Machine-learning estimates for real and hypothetical materials (not first-principles results)

With ML-r²SCAN, we obtain for the (01-13) surface of Y2Zn3Zr (P-3m1) a work function of 3.5 eV.
With ML-r²SCAN+rVV10, we obtain for amorphous Zn33Sn27Ga26Si14 oxide (remark: a learned potential made the glass) a gravimetric density of 5.3 g/cm3.
With ML-r²SCAN+rVV10 with HSE06 band edges, we obtain for V_{Pr} in ClOPr (P4/nmm) (in the growth environment that most promotes this defect) (remark: further charges may be stable) a defect formation energy at mid-gap of 2.0 eV.
With ML-r²SCAN, we obtain for the (110) surface of LiO4PbSm (P4122) (remark: 4f levels left out) a VBM depth below vacuum of 5.7 eV.
With ML-r²SCAN with HSE06 band edges, we obtain for O vacancy in MgCa3O4 (Pmn21) (in the growth that favours it most) (remark: further charges may be stable) a defect formation energy at mid-gap of -0.2 eV.
Calculations on melt-quenched amorphous Si-P-Sr-O (cation ratio Si:P:Sr = 75:20:5) with ML-r²SCAN+rVV10 (remark: a learned potential made the glass) yield a modulus of elasticity of 59 GPa.
Calculations on Ni_{i} in orthorhombic Lu2Mo3O12 with an ML model of the study of a defect (r²SCAN, against HSE06's band edges) (remark: further charges may be stable) yield a defect formation energy at mid-gap under the most favorable growth conditions of 0.5 eV.
Calculations on TiAl(101) on PbO(001) (litharge structure) with ML-r²SCAN+rVV10 with HSE06 band edges yield an n-SBH of 0.6 eV.
With ML-r²SCAN+rVV10 with HSE06 band edges, we obtain for BaS(100) (Fm-3m) with a CoGa3(001) (P42/mnm) overlayer (remark: this method failed a lab check) an n-SBH of 0.8 eV.
With ML-r²SCAN, we obtain for NdGdNb4Si2P2 (I4/mmm) an E_f of -0.9 eV/atom.
With ML-r²SCAN, we obtain for amorphous SiO2/HfO2 with an oxide layer of 75% Ca and 25% Ac (remark: a learned potential made the glass; this method failed a lab check; the HfO2 is largely crystalline) a threshold-voltage change (ΔVTH) of -0.83 V.
Calculations on amorphous Sb18Ba28S24Se30 with ML-r²SCAN+rVV10 (remark: a learned potential made the glass) yield a gravimetric density of 4.9 g/cm3.
Calculations on AlSb/In0.6875Ga0.3125P0.6875Sb0.3125 on InAs(001) with ML-HSE06 + spin-orbit coupling (remark: this method failed a lab check) yield a ΔEc (In0.6875Ga0.3125P0.6875Sb0.3125 relative to AlSb) of -0.9 eV.
With ML-HSE06 + spin-orbit coupling, we obtain for the CdTe/MgTe0.875S0.125 interface, coherently strained to (001)-oriented CdTe (remark: this method failed a lab check) a ΔEc (MgS0.125Te0.875 relative to CdTe) of 0.9 eV.
With ML-r²SCAN, we obtain for melt-quenched amorphous Al31Ca13.8Y2.9O27.7N24.6 (remark: a learned potential made the glass) a low-frequency dielectric constant of 12.
With ML-r²SCAN, we obtain for the (110) surface of AgF6MgY (P42nm) (from the bulk band edges) a VBM depth below vacuum of 6.8 eV.
Calculations on interstitial P (P_{i}) diffusion in AuBaP4Pt3Sr3 (P-6m2) (path: the easiest) with ML-r²SCAN+rVV10 on a learned potential's paths yield a diffusion energy barrier of 0.7 eV.
With ML-r²SCAN, we obtain for the (103) surface of Ir6CuPt2 (I4/mmm) a work function of 5.2 eV.
Calculations on Sc4Ag4GeSe3S12 (P-1) with ML-r²SCAN yield an electron band mass of 1.0 m_0.
Calculations on amorphous K67Al26Zr7 oxynitride with 44% N with ML-r²SCAN (remark: a learned potential made the glass) yield a low-frequency dielectric constant of 11.
Calculations on tellurium in rhodium at 800 K with ML-r²SCAN yield a free energy of grain boundary segregation of -0.9 eV.
Calculations on Au3Co3IrMo2V23 (P6/mmm) with ML-r²SCAN yield an electron-phonon resistivity at 300 K of 91 μΩ cm.
With ML-HSE06 + spin-orbit coupling, we obtain for InAs/Cd0.625Mg0.375Se on Si0.5Ge0.5(001) (remark: this method failed a lab check) a ΔEc (Cd0.625Mg0.375Se relative to InAs) of 0.4 eV.
With ML-r²SCAN+rVV10, we obtain for a Pb(001)/Sc2Si2O7(110) stack (remark: this method failed a lab check) an ideal work of separation (W_sep) of 0.3 J m⁻².